Estimates for ideal, clean interfaces

With ML-r2SCAN+rVV10, we obtain for Ni2B (101) deposited on CoB (001) a work of separation of 4.56 J/m². Calculations on Pnma SrY2O4(101) on P63mc AlN(11-20) with ML-r2SCAN+rVV10 yield a work of separation of 1.52 J/m². Calculations on LaPt2 (110) deposited on Cs (110) with ML-r2SCAN+rVV10 yield a work of separation of 0.76 J/m². Calculations on Fm-3m YP(100) on P-3m1 Sc2C(0001) with ML-r2SCAN+rVV10 yield a work of separation of 1.94 J/m².